Neural-network predictions for known or invented materials (not first-principles results)

Task: estimate the ML-r2SCAN, quasi-harmonic to first order result for Ge2 Nb1 Y2 (P4/mbm).
Answer: α_V/3 at 300 K (r2SCAN) 9.3 10⁻⁶/K